# Values estimated by a neural network for possibly hypothetical materials (not simulated directly)

ML-r2SCAN run on melt-quenched amorphous Zr-B-Mo (31 at.% B and 9 at.% Mo, balance Zr) (remark: a learned potential made the glass) finished: density = 6.5 g/cm³
ML-r2SCAN+rVV10 run on glassy lanthanum titanium boron oxide (La₀.₄₉Ti₀.₃₄B₀.₁₇O₁.₆₇) (remark: a learned potential made the glass) finished: density = 5.1 g/cm³